ML estimates for known or invented materials (not simulated directly).

According to ML-r2SCAN+rVV10 with HSE06 band edges, PdCoO$_2$ (0001) (R$\bar{3}$m)/CaIn$_2$P$_2$ (10$\bar{1}$2) (P6$_3$/mmc), fit 4 (remark: this method failed a lab check) has an electron barrier of 1.05 eV.
According to ML-r2SCAN+rVV10 with HSE06 band edges, LaMg$_3$ (111) (Fm$\bar{3}$m)/CaPtO$_3$ (011) (Cmcm) (remark: this method failed a lab check) has an electron barrier of 1.26 eV.
At the ML-r2SCAN+rVV10 with HSE06 band edges level, Pm-3m YMg(111) on R-3c In5Cl9(01-12) (remark: this method failed a lab check) shows an electron barrier of 0.62 eV.
At the ML-r2SCAN+rVV10 with HSE06 band edges level, P63/mmc Lu(10-10) on P-3m1 CaMg2As2(0001), fit 3 (remark: this method failed a lab check) shows an electron barrier of 0.46 eV.